Estimates, from a fitted model

For each compound: ML-estimated energy gap [electronvolts]; ML-estimated polycrystalline bulk modulus [gigapascals]
Cu0.73Fe0.27O, 1.43 133
Al0.6In0.4N, 3.23 173
Sr0.02Pb0.98Te, 0.34 41.1
Rb0.02Na1.98ZrSe3, 2.07 33.1
Co2O4Y, 1.64 175
InGaCu2Te3.2Se0.8, 1.15 50
GeO2Zn, 3.13 66
Bi8I6O33Pb3, 2.88 61
Sc2TiS5, 0.96 70
Bi4Eu3O9, 1.65 61
LaOTeZn (P4/nmm), 2.26 60
Sc1.96Pd0.04Te3, 0.53 42.9
In2S2Se, 1.98 33.5
RbPrNb2O7, 3.51 83
GaSe4SiTl, 2.32 25.2
K2O3Ti (C2/c), 4.21 51
As0.2Sb1.8O3, 3.29 33.0
BaKPSSe3, 3.00 19.5
SnSe0.9O0.1 (Fm-3m), 0.53 48.1
Tl2SnTe3, 0.34 19.4
Cu2GeSe2.37S0.63, 1.11 69
CsNd4Te6, 1.18 30.8
Te0.9Se0.1, 0.47 20.3
CdCl2H8N4 (C2/m), 5.03 23.0